Estimates, from a fitted model

# ML-estimated rigidity [GPa]
Co0.54Pt1.46 = 90
BaO9P4 = 21
CuHgInSe3 = 19
Ti0.9Ga0.1 = 51
Fe5Sb3 (I4/mcm) = 40
Ti0.08Nb0.92C0.964 = 200
Al0.5Sb1.5Te3 (R-3m) = 17
OsBr4 = 7.4
SrLa2Te8O20 = 26
Ga0.048Al0.752Co6.32W0.88 = 100
K2MnO2 = 19
Al2CaO7Sm2 = 110
Br2F15K5 = 10
Al2La2O7Sr = 100
PtZrW = 90
Pr2CaAl2O7 = 110